A fitted model's guesses for real and hypothetical materials (not calculations).

Crystal	Symmetry	Case	Method	Remark	Result
monoclinic Zn<sub>2</sub>BSbF<sub>10</sub>	P2/m, monoclinic	(110)-oriented surface, from the bulk band edges	ML-HSE	-	ionisation energy 9.12 eV
RhTe<sub>2</sub>/ML α-In<sub>2</sub>Se<sub>3</sub> (octahedral In down) junction	-	-	ML-r²SCAN+rVV10	-	rigid work of separation 0.33 J/m2
Al<sub>0.66</sub>B<sub>0.34</sub>O<sub>1.5</sub> glass	-	-	ML-r²SCAN+rVV10	a learned potential made the glass	mass density ρ<sub>m</sub> 2.78 g/cm3
junction between β-(Al<sub>0.25</sub>Ga<sub>0.75</sub>)<sub>2</sub>O<sub>3</sub> and β-(Al<sub>0.625</sub>Ga<sub>0.375</sub>)<sub>2</sub>O<sub>3</sub> grown on β-Ga<sub>2</sub>O<sub>3</sub>(001)	-	-	an ML model of a dielectric-dependent hybrid+SOC	this method failed a lab check	valence band offset of β-Al<sub>0.5</sub>Ga<sub>1.5</sub>O<sub>3</sub> with respect to β-Al<sub>1.25</sub>Ga<sub>0.75</sub>O<sub>3</sub> 0.21 eV
orthorhombic Os<sub>2</sub>Si<sub>3</sub> (osmium sesquisilicide)	Pbcn, orthorhombic	Si-site As (As<sub>Si</sub>)	ML-r²SCAN with HSE06 band edges	further charges may be stable	(+/0) thermodynamic transition level above the valence band edge 1.41 eV
Li<sub>2</sub>Pt(OH)<sub>6</sub> in bilayer form	-	-	ML-r²SCAN+rVV10	this method failed a lab check	work of separation W<sub>sep</sub> 0.720 J/m2
Zn<sub>0.69</sub>Hf<sub>0.19</sub>B<sub>0.1</sub>Sn<sub>0.02</sub>O<sub>1.26</sub> glass	-	-	ML-r²SCAN+rVV10	a learned potential made the glass	modulus of elasticity 99 GPa
GaN/a-Ti<sub>0.9</sub>Al<sub>0.1</sub>O<sub>1.19</sub>N<sub>0.51</sub> interface	-	-	ML-r²SCAN with hybrid band edges	a learned potential made the glass; this method failed a lab check	conduction band offset of Ti<sub>0.9</sub>Al<sub>0.1</sub>O<sub>1.19</sub>N<sub>0.51</sub> with respect to GaN 0.16 eV
tetragonal MnMoO<sub>4</sub> (manganese molybdate)	I4<sub>1</sub>/a, tetragonal	-	ML-r²SCAN+U	-	m<sub>h</sub> 4.7 m_e
orthorhombic Ca<sub>3</sub>MoN<sub>4</sub> (calcium molybdenum nitride)	Pmma, orthorhombic	-	ML-r²SCAN	-	predicted E<sub>g</sub> 2.33 eV
tetragonal RhTiAsO<sub>6</sub>	P4<sub>2</sub>nm, tetragonal	(100)-oriented surface	ML-r²SCAN	-	surface formation energy 1.24 J/m2
orthorhombic Ti<sub>6</sub>ScC<sub>4</sub> (titanium scandium carbide)	Cmcm, orthorhombic	(130)-oriented surface	ML-r²SCAN	-	electron work function 3.78 eV
orthorhombic ZrCo<sub>2</sub>B<sub>4</sub> (zirconium cobalt boride)	Immm, orthorhombic	(112)-oriented surface	ML-RPBE	-	energy of hydrogen adsorption with the revised Perdew–Burke–Ernzerhof (RPBE) functional -0.53 eV
tetragonal intermetallic Ta<sub>3</sub>Mg<sub>5</sub>Be<sub>2</sub>	P4/nmm, tetragonal	-	ML-r²SCAN	-	heat of formation 0.02 eV per atom
monoclinic Cu<sub>4</sub>Si<sub>2</sub>SeS<sub>5</sub>	Cm, monoclinic	-	ML-r²SCAN	-	m<sub>h</sub> 1.02 m_e
Ca2Sb2O7	C2/c	-	ML-r²SCAN	-	predicted E<sub>g</sub> 2.59 eV